Learned estimates of DFT results for materials that may not exist (not first-principles results):

compound & symmetry & theory & offset of the lowest direct gap above the band gap computed with DD-r²SCANH [eV] \\
\hline
Pb$_2$NaCs$_3$O$_6$ & P6$_3$/mcm & ML-DD-r²SCANH with spin-orbit coupling & 0.066 \\
UMgPb$_2$S$_6$ & P2$_1$/c & ML-DD-r²SCANH with spin-orbit coupling & 0.056 \\
Cu3Zn2AsO6 & R-3c & ML-DD-r²SCANH with spin-orbit coupling & 0.496 \\
Na2HAsSe4 & I-4 & ML-DD-r²SCANH with spin-orbit coupling & 0.064 \\
BiZrSiBO$_8$ & P2$_1$/c & ML-DD-r²SCANH with spin-orbit coupling & 0.035 \\
AlCu$_3$O$_6$ & P-3m1 & ML-DD-r²SCANH with spin-orbit coupling & 0.098 \\
K4TaNb3O8F8 & P2/c & ML-DD-r²SCANH & 0.036 \\
HgAg$_2$SiTeS$_3$ & Pc & ML-DD-r²SCANH with spin-orbit coupling & 0.137 \\
PbMoS4 & I41/a & ML-DD-r²SCANH with spin-orbit coupling & 0.148 \\
Sr$_2$Li$_2$O$_3$ & I4/mmm & ML-DD-r²SCANH with spin-orbit coupling & 0.026 \\
c-sodium thiophosphate & - & ML-DD-r²SCANH with spin-orbit coupling & 0.000 \\
GeSb$_2$Se$_4$ & R-3m & ML-DD-r²SCANH with spin-orbit coupling & 0.003 \\
AsSeS & C2 & ML-DD-r²SCANH with spin-orbit coupling & 0.248 \\
AlTlO$_2$ & Cm & ML-DD-r²SCANH & 0.311 \\
NiK$_2$S$_2$ & Cmmm & ML-DD-r²SCANH with spin-orbit coupling & 0.621 \\
In$_4$Al$_6$Se$_5$S$_{10}$ & C2 & ML-DD-r²SCANH with spin-orbit coupling & 0.002 \\